Properties predicted by machine learning for known or invented materials (not simulated directly):

- film of CuTe (001) on AgLaOS (001): ML-r2SCAN+rVV10 with HSE06 band edges (remark: this method failed a lab check) n-type Schottky barrier 2.22 eV
- AgZn₂BSe₄ (space group I4̄2m, No. 121), silver–zinc anti-site defect pair, charge: 0: ML-r²SCAN total energy change on exchanging the positions of two nearby atoms 0.34 eV
- olivine-type Ca₂GeS₄, substitutional Bi on the Ge site (BiGe), in the growth environment that most promotes this defect: ML-r2SCAN with HSE06 band edges (remark: further charges may be stable) formation energy with the Fermi level at midgap 1.33 eV
- Ge/MgSe₀.₃₁₂₅S₀.₆₈₇₅ interface (substrate: Si₀.₈₇₅Ge₀.₁₂₅(001)): ML-HSE06 + SOC (remark: this method failed a lab check) ΔE_v (Ge relative to MgS₀.₆₈₇₅Se₀.₃₁₂₅) 2.51 eV
- amorphous GaGeAsSe (atomic ratio Ga:Ge:As:Se = 9:12:30:49): ML-r2SCAN+rVV10 (remark: a learned potential made the glass) E_form -0.17 eV/atom
- SrGa₃O₇N (space group Cm, No. 8): ML-r²SCAN m_e* 5.0 m_e
- Ta2O5 (space group C2/c), Nb on Ta's site: ML-r2SCAN with HSE06 band edges (remark: further charges may be stable) trap level E_t − E_v (0/-) 4.15 eV
- Li₇Sm₇Pt₂Se₁₅S (space group R3, No. 146), substitutional C on the Se site (CSe): ML-HSE06 (remark: further charges may be stable; 4f levels left out) trap level E_t − E_v (0/-) 1.21 eV
- Ca₂ScGaS₅ (space group Pbcn, No. 60), for T = 300 K: ML-r²SCAN phonon thermal conductivity of the isotopically pure crystal 1.64 W/m-K
- Tb₃Al₆Si₂Ge₄ (space group P4mm, No. 99): ML-r²SCAN E_f -0.41 eV/atom
- ScVSiBi2O9 (space group C2/m), at 300 K: ML-r²SCAN phonon thermal conductivity of the isotopically pure crystal 1.79 W/m-K
- monolayer MoTe2 on Ti2CCl2: ML-r2SCAN+rVV10 with HSE06 band edges (remark: this method failed a lab check) n-type Schottky barrier 0.96 eV
- Mg₃Ga₈Cu₃Au₈ (space group P6₃mc, No. 186): ML-r²SCAN plasma frequency 4.39 eV
- S impurity in Ru at T = 500 K: ML-r²SCAN segregation free energy at grain boundaries (ΔF_seg) -1.69 eV
- Sc₃Os₈B₆ (space group Fmmm, No. 69): ML-r²SCAN compression modulus 265 GPa
- ordered Cs₀.₈Rb₀.₂F (space group Pm, No. 6): ML-r²SCAN compression modulus 23.7 GPa
- Ca₂Sb₃(AlF₄)₄F₉ (space group P1, No. 1): ML-r²SCAN r2SCAN electronic dielectric constant 2.27
- Mn₄Ga₁₁ (space group P1̄, No. 2), neutral vacancy on the Ga sublattice (VGa), in the gallium-rich limit: ML-r²SCAN defect formation enthalpy ΔH_f 0.81 eV
- Hg0.625Mg0.375Se/InP on Zn0.5Cd0.3125Mg0.1875Te(001): ML-HSE06 + SOC (remark: this method failed a lab check) ΔE_v (Hg₀.₆₂₅Mg₀.₃₇₅Se relative to InP) -0.30 eV
- germanium oxide(110) slab (space group I4/m, No. 87): ML-r²SCAN ionization potential (IP) 8.28 eV
- HfTiNi (space group P4/nmm), (001) surface: ML-RPBE ΔE_ads(CO) at the RPBE level -3.06 eV
- MnSb (101̄0) deposited on cubic La₂O₃ (110): ML-r2SCAN+rVV10 (remark: this method failed a lab check) interface separation energy 0.78 J m⁻²
- LiGe₃P₃ (space group Pmc2₁, No. 26): ML-r2SCANh high-frequency dielectric constant ε_∞ 9.1
- HfRh3 on GaAs(001): ML-r2SCAN with HSE06 band edges (remark: this method failed a lab check) n-type Schottky barrier 0.60 eV
- bismuth (space group R3̄m, No. 166), Au as a dilute alloying solute: ML-r2SCAN+rVV10 solution energy relative to the elemental solute 0.82 eV
- O₈H₈Ag₃I₃N₆S (space group P1̄, No. 2): ML-r2SCAN+rVV10 hole effective mass 4.5 m_e
- bilayer of CaCl₂O₄: ML-r2SCAN+rVV10 (remark: this method failed a lab check) separation work 0.309 J m⁻²
- β-Ga₀.₅Al₁.₅O₃/β-Ga₁.₂₅Al₀.₇₅O₃ interface (substrate: β-Al₀.₅Ga₁.₅O₃(010)): an ML model of a dielectric-dependent hybrid + SOC (remark: this method failed a lab check) ΔE_c (β-Al₀.₇₅Ga₁.₂₅O₃ relative to β-Al₁.₅Ga₀.₅O₃) -0.72 eV
- CaPb₃Te₄(221) slab (space group Pm3̄m, No. 221): ML-RPBE H adsorption energy (RPBE) 1.21 eV
- MgGa₂SiAs₄ (space group I4̄2m, No. 121): ML-r²SCAN Tr(κ_L)/3 of the isotopically pure material at 300 K (BTE, r2SCAN functional) 21.7 W/m-K
- LaAl0.25Lu0.75O3/KNb0.5Sb0.5O3 on Ba0.5Pb0.5GeO3(001): an ML model of a dielectric-dependent hybrid + SOC (remark: this method failed a lab check) ΔE_v (LaAl₀.₂₅Lu₀.₇₅O₃ relative to KNb₀.₅Sb₀.₅O₃) 0.97 eV
- Y₂Mg₃GaNiGe(101̄4) slab (space group R3m, No. 160): ML-r²SCAN surface energy σ 1.10 J m⁻²